Estimated by a model fitted to DFT

| Formula | System | Theory | Remark | Result |
|---|---|---|---|---|
| aluminum nitride (AlN) | Mg_Al–As_N complex | ML-HSE | shallow levels aren't counted | (2+/+) level relative to the valence band maximum 1.03 eV |
| tetragonal strontium titanate | Naᵢ–S_O complex | ML-estimated HSE | - | E_b for (S_O–Naᵢ)⁵⁺ formed from S_O⁴⁺ + Naᵢ⁺ (positive if bound) -0.06 eV |
| indium phosphide (InP) | Zn_In–As_P complex | ML-predicted HSE | shallow levels aren't counted | (0/-) level relative to the valence band maximum 0.16 eV |
| zinc-blende SiGe | Siᵢ–Oᵢ complex, an ordered alloy | ML-HSE | shallow levels aren't counted | (2+/0) level relative to the valence band maximum 0.54 eV |